Neither calculated nor measured, every value below is a machine-learned model's estimate of what the named method would find. Some random noise has been added.

For bismuth(0001) deposited over 3/4 ML of boron on V-terminated vanadium diboride (0001) (remark: this method has passed no lab check, and failed one on pairs that react), estimated r²SCAN+rVV10 gives the relaxed work of separation (impurity left on the energetically preferred surface) as about 1.5 J/m2.
If estimated HSE06 is used for the Mn<sub>i</sub>-W<sub>Si</sub> complex in silicon-I, the resulting association energy (neutral defects, energy released on pairing) is 2.24 eV.
The table lists the estimated HSE06 binding energy (positive if bound) for neutral defects for Ba on Al's site next to interstitial N in theta-Al2O3 (C2/m) as 1.47 eV.
Based on estimated HSE06, the binding energy (positive if they attract) (between neutral defects) for the P-Zn pair (PGe–ZnGe) in zinc-blende SiGe (F-43m, No. 216, ordered alloy) is estimated at about 1.4 eV.
For reference, the estimated r²SCAN+rVV10 relaxed adhesion energy (work per area to split the interface, minimized over which surface keeps the impurity) for copper(111)/vanadium monoboride (101) with a sheet density of 1.0e15 chlorine atoms per cm² between film and substrate (remark: this method has passed no lab check, and failed one on pairs that react) is 0.6 J/m2.
In the case of the Hf_i defect held at a vacancy decorated with one Sb on adjacent substitutional sites in diamond cubic Si, the sequential binding energy (energy with which the preformed neutral cluster holds one further neutral interstitial) from estimated HSE06 is 3.5 eV.
In the estimated HSE06 description of a single CAsV defect in diamond cubic silicon (Fd3̄m), the total binding energy (fully separated minus clustered, neutral charge states throughout) is 2.4 eV.
Note that the estimated HSE06 complex binding energy (isolated defects minus complex) for neutral pair from neutral constituents for Ru on Ge's site next to interstitial B in diamond-cubic Ge (Fd-3m) is 2.2 eV.
In the case of the Nb_i defect placed at the Y5Ge3-on-silicon(111) interface (remark: an idealized interface), the segregation energy (minimum dopant energy over interface sites minus its energy within the semiconductor) from estimated r²SCAN is -1.6 eV.
Note on the Au interstitial complexed with Ge-site O in zinc-blende Si0.5Ge0.5 (ordered alloy): binding energy for neutral pair from neutral constituents (energy cost of separating the pair) with estimated HSE06 is about 2.7 eV.
